A fitted model's guesses for possibly hypothetical materials (not first-principles results):

[ML-r2SCAN] stannite-type Ag2ZnGeS4, silver–zinc anti-site defect pair, charge: 0: formation energy of a close antisite pair = 0.26 eV
[ML-r2SCAN] AuGaTe2 [I-42d], tellurium–gold anti-site defect pair, charge: 0: formation energy of a close antisite pair = 2.09 eV
[ML-r2SCAN] AuReN2 [P-6m2], rhenium–gold anti-site defect pair, charge: 0: formation energy of a close antisite pair = 6.92 eV
[ML-r2SCAN] NiPd4Ag [P4/mmm], Pd and Ni on each other's sites, charge: 0: formation energy of a close antisite pair = 0.11 eV
[ML-r2SCAN] ZrTeW2O11 [R3], tungsten–zirconium anti-site defect pair, charge: 0: formation energy of a close antisite pair = 1.77 eV
[ML-r2SCAN] V2Os7C [R3m], vanadium–osmium anti-site defect pair, charge: 0: formation energy of a close antisite pair = -0.05 eV
[ML-r2SCAN] BaSrMg2Ge2 [Pnma], magnesium–strontium anti-site defect pair, charge: 0: formation energy of a close antisite pair = 1.29 eV
[ML-r2SCAN] CaErSi4Pt4 [Cm], Pt and Si on each other's sites, charge: 0: formation energy of a close antisite pair = 1.39 eV
[ML-r2SCAN] BaTe2Ga2 [P21/c], Ga and Te on each other's sites, charge: 0: formation energy of a close antisite pair = 2.48 eV
[ML-r2SCAN] Sc3SnSi [Pm-3m], Sc and Sn on each other's sites, charge: 0: formation energy of a close antisite pair = 4.05 eV
[ML-r2SCAN] AgIn [Pnma], silver–indium anti-site defect pair, charge: 0: formation energy of a close antisite pair = 0.41 eV
[ML-r2SCAN] Mg3Ir2Ga7 [C2/c], iridium–magnesium anti-site defect pair, charge: 0: formation energy of a close antisite pair = 1.86 eV
[ML-r2SCAN] Fe4Ni2O [Fd-3m], nickel–iron anti-site defect pair, charge: 0: formation energy of a close antisite pair = 0.06 eV
[ML-r2SCAN] V2InRh [P63/mmc], In and V on each other's sites, charge: 0: formation energy of a close antisite pair = 1.23 eV
[ML-r2SCAN] Mn3Al2Ir4S12 [Pc], manganese–iridium anti-site defect pair, charge: 0: formation energy of a close antisite pair = 0.35 eV
[ML-r2SCAN+U] La2NiGeO6 [P2_1/c], nickel–germanium anti-site defect pair, charge: 0: formation energy of a close antisite pair = 0.78 eV